Estimated by a model fitted to DFT

1. Y2O3 (space group Ia-3), Pd migration by the interstitial mechanism, bixbyite, charge +1: ML-r2SCAN migration barrier 0.83 eV
2. HfZrO4 (space group Pc), 0 state of interstitial Si atoms, ordered ferroelectric: ML-estimated HSE06 long-range migration barrier 1.24 eV
3. HfO2 (space group P21/c), Co(i)(+1), monoclinic: surrogate r2SCAN migration energy 2.95 eV
4. NiSi2, Sc_Ni with a neighbouring V_Ni, fluorite-type: ML-r2SCAN energy barrier for diffusion (excluding formation) 3.33 eV
5. SiC (space group P63mc), Si-site La with an adjacent Si vacancy in charge state -2, 4H: ML-predicted r2SCAN migration energy 3.87 eV
6. GaP, F_int^+1, zinc-blende: ML-r2SCAN migration enthalpy 1.45 eV
7. CdTe (space group F-43m), Hf migration by the interstitial mechanism, zinc-blende, charge 0: surrogate HSE06 diffusion barrier 0.99 eV
8. ZrO2 (space group P42/nmc), Hf migration by the vacancy mechanism, tetragonal, on Zr's site, paired with a vacancy of Zr, charge -4: ML-r2SCAN migration barrier 3.18 eV